Estimates for ideal, clean interfaces

W (111) (Im$\bar{3}$m) grown on ZrW$_{2}$ (100) (Fd$\bar{3}$m) by ML-estimated r2SCAN+rVV10 => work of separation W$_{sep}$ 5.97 J/m2
Cu3Au(111) on Ta-ended Ta2N(10−11) (ε-Fe2N structure) by ML-estimated r2SCAN+rVV10 (remark: this method has passed no lab check, and failed one on pairs that react) => work of separation W$_{sep}$ 3.84 J/m2
Ti$_{6}$Ge$_{5}$ (010) (Ibam) grown on NbIr (110) (P4/mmm) by ML-estimated r2SCAN+rVV10 => work of separation W$_{sep}$ 3.97 J/m2
Pt$_{2}$Ge (10$\bar{1}$1) (P$\bar{6}$2m) grown on Li$_{3}$Sb (100) (Fm$\bar{3}$m) by ML-estimated r2SCAN+rVV10 (remark: this method failed a lab check: work of separation) => work of separation W$_{sep}$ 2.11 J/m2